Surrogate-model predictions

ferroelectric orthorhombic hafnium(IV) oxide, Ca_Hf-Ti_Hf complex by estimated HSE06 => binding energy (energy cost of separating the pair) for Ca_Hf⁰ + Ti_Hf⁺ ⇌ (Ca_Hf-Ti_Hf)⁺ 0.57 eV
4H-SiC (P63mc), vacancy of C next to interstitial Li by surrogate HSE06 => binding energy (energy cost of separating the pair) for V_C⁰ + Li_i⁺ ⇌ (V_C-Li_i)⁺ 1.48 eV